These calculated values have been blurred a little, so none is exact

formula & case & method & E(0/-1) − E_VBM [eV] \\
\hline
m-HfO2 & Sr_Hf-Zr_Hf complex & approximate HSE06 & 0.41 \\